Machine-learning estimates, not calculations

formula, system, method, migration barrier [eV]
4H-CSi, "Wᵢ diffusion, q=+2", ML-r2SCAN, 2.7